README: all listed values are machine-learned estimates of what the stated method would give and should not be cited as calculations or measurements. Some random noise has been added.

ML-HSE06 | the defect in Si (Fd-3m) made by adding an interstitial O atom to a cluster of one As substituted next to a vacancy | incremental binding energy (separate cluster and interstitial minus the combined complex, all neutral) | about 2.8 eV
Here the binding energy (energy released when two neutral defects form a neutral pair) for the nearest-neighbour configuration of the Nb_Si substitutional defect and Zr at a site normally held by Si in SiGe, ordered as zinc blende (the real alloy is random) is given by ML-HSE06 as 0.2 eV.
Modelling 4H-SiC containing a single O interstitial and one Nb atom in place of a host Si atom as nearest neighbours with ML-HSE06, one finds that the binding energy (drop in energy from two distant neutral defects to one neutral pair) is about 2.9 eV.
As for a complex of a vacancy on the O sublattice and interstitial Na at nearest-neighbour separation in θ-Al2O3, the pair binding energy (neutral charge states, negative if unbound) with ML-HSE06 comes out at 1.9 eV.
Note on the nearest-neighbour pair of an interstitial C atom and Zn at an interstitial site in zinc-blende GaAs: binding energy (neutral pair relative to its separate neutral parts, positive if bound) with ML-HSE06 is about 2.61 eV.
The entry for the 1NN complex of Cr substituting for In with the Ge_In substitutional defect in In0.5Ga0.5As, with In and Ga in alternate (001) planes (the real alloy is mostly random) (remark: all defects neutral) records the ML-HSE06 pair binding energy as 0.1 eV.
The short answer is that the ML-HSE06 neutral binding energy (referenced to the two isolated neutral defects, positive if pairing is favoured) for the first-neighbour pair formed by one P atom in place of a host Se atom and the Sc_i defect in bulk 2H-WSe2 is 1.8 eV.
For the Sc_Ge substitutional defect adjacent to interstitial O in SiGe, the pair binding strength (energy by which the neutral pair lies below its separate neutral constituents) expected from ML-HSE06 is about 1.2 eV.
For the pair stabilization energy (energy saved by combining two neutral defects into a neutral complex) of P substituting for Sn and Al at an interstitial site in adjacent positions in the litharge-type SnO lattice, ML-HSE06 yields 0.86 eV.
Density functional theory with ML-r2SCAN puts the segregation energy per atom (most stable interface position minus a position inside the semiconductor) for P substituting for Si at the interface between Ca and Si(001) (remark: an idealized interface) at about -1.6 eV.
The ML-r2SCAN interfacial work of separation (both surfaces relaxed, impurity retained by the one that binds it more strongly) for Ag(111)/B-type pentoxide-type Nb2O5(111) with an amount of F equivalent to 0.57 ML between film and substrate (remark: not checked against measurements) is 0.7 J/m².
For a system consisting of the HfZn2/Si(001) interface with the Li_i defect (remark: an idealized interface), the ML-r2SCAN segregation energy is about -0.4 eV.
